Machine-learning estimates for possibly hypothetical materials (not calculations)

With ML-r2SCAN+U, we obtain for thallium(I) dichromate in Fd$\bar{3}$m (remark: without LO-TO splitting) a top zone-centre optical mode of 690 cm^-1.
With ML-r²SCAN, we obtain for the Ca-Mg-In-Pb compound Ca$_8$Mg$_2$InPb in Pccm (remark: without LO-TO splitting) a top zone-centre optical mode of 229 cm^-1.
With ML-r2SCAN+rVV10, we obtain for radium sulfide (RaS$_3$) in Aea2 (remark: without LO-TO splitting) a top zone-centre optical mode of 483 cm^-1.
Calculations on Ca$_3$Sr$_3$Ba$_6$As$_8$P$_4$ in Cmm2 with ML-r2SCAN+rVV10 (remark: without LO-TO splitting) yield a top zone-centre optical mode of 381 cm^-1.
Calculations on InSiSe$_3$ in R$\bar{3}$ with ML-r2SCAN+rVV10 (remark: without LO-TO splitting) yield a top zone-centre optical mode of 529 cm^-1.
With ML-r²SCAN, we obtain for aluminium arsenate in P2$_1$/c (remark: without LO-TO splitting) a top zone-centre optical mode of 907 cm^-1.
Calculations on Gd$_2$SiO$_7$C in P$\bar{1}$ with ML-r²SCAN (remark: without LO-TO splitting) yield a top zone-centre optical mode of 1530 cm^-1.
Calculations on VC$_{10}$Sn$_2$H$_8$F$_3$ in I222 with ML-r2SCAN+rVV10 (remark: without LO-TO splitting) yield a top zone-centre optical mode of 3196 cm^-1.
Calculations on MgThB$_2$O$_6$ in Pmc2$_1$ with ML-HSE (remark: without LO-TO splitting) yield a top zone-centre optical mode of 1319 cm^-1.
Calculations on nickel manganese oxide (Ni$_2$Mn$_3$O$_8$) in Pmn2$_1$ with ML-r2SCAN+U (remark: without LO-TO splitting) yield a top zone-centre optical mode of 716 cm^-1.
With ML-r2SCAN+U, we obtain for Ni$_2$Fe$_3$NbP$_6$O$_{24}$ in R3 (remark: without LO-TO splitting) a top zone-centre optical mode of 1226 cm^-1.
Calculations on the Ta-Pd compound Ta$_7$Pd$_6$ in R$\bar{3}$m with ML-r²SCAN (remark: without LO-TO splitting) yield a top zone-centre optical mode of 258 cm^-1.